Values estimated by a neural network

We ran ML-r2SCAN on the (010) surface of Rb4Ti2Si3Ge3O18 [Cmcm, orthorhombic] and found that its surface energy is 0.52 J/m2. When the (111) surface of TaFeSn4 [P4/nbm] is calculated with ML-r2SCAN, the surface energy is 0.78 J/m2. When the (100) surface of AuZn [Pm-3m] is calculated with ML-r2SCAN, the surface energy is 1.07 J/m2. When the (10-1) surface of K3MnTeF5 [P21, monoclinic] is calculated with ML-r2SCAN, the surface energy is 0.20 J/m2.